Every entry in this file is a machine-learned estimate of what the listed functional would return, not a calculated or measured result. Some random noise has been added.

In the case of Pd on the Ge sublattice paired with substitutional Br on the Si site at nearest-neighbour distance in SiGe, ordered as zinc blende (the real alloy is random), the pairing energy (isolated neutral defects minus neutral pair, positive if bound) from ML-estimated HSE06 is about 2.45 eV.
If you need the relaxed work of separation for a layer of Ag(001) on a substrate of CdF2(111) (fluorite structure) with an amount of Si equivalent to 1 ML sandwiched between them (remark: this method failed a lab check: a work of adhesion's change between two substrates), ML-estimated r2SCAN+rVV10 gives 0.77 J/m2.
The predicted relaxed adhesion energy (work per area to split the interface, minimized over which surface keeps the impurity) for the Rh(111)/Li2CO3(001) (zabuyelite structure) junction incorporating 8.5 S atoms per square nanometre (remark: not checked against measurements), using ML-estimated r2SCAN, is about 0.1 J/m2.
Within the ML-estimated HSE06 approximation, the pair binding energy (energy of the isolated neutral defects minus that of the neutral pair) for the first-neighbour pair formed by the Pt interstitial and the O_Ge substitutional defect in SiGe takes the value about 2.4 eV.
ML-estimated r2SCAN | interstitial Cr at an interface site in the Ca5Ge3/Si(110) stack (remark: an idealized interface) | segregation energy (minimum dopant energy over interface sites minus its energy within the semiconductor) | -1.11 eV
Within ML-estimated HSE06, the interstitial detachment energy (cost of moving the added interstitial far from the cluster, all species neutral) for an interstitial Cu atom added to the PV cluster in Si comes to 4.0 eV.
In the ML-estimated HSE06 description of a complex of one H atom in an interstitial position and substitutional Te on the O site at nearest-neighbour separation in monoclinic HfO2, the pair stabilization energy (energy saved by combining two neutral defects into a neutral complex) is 0.24 eV.
For reference, the ML-estimated r2SCAN segregation energy (energy change on moving the dopant from inside the semiconductor to its most stable interface site) for the Pd_i defect at the interface that Si(110) forms with HfN (remark: an idealized interface) is -0.63 eV.
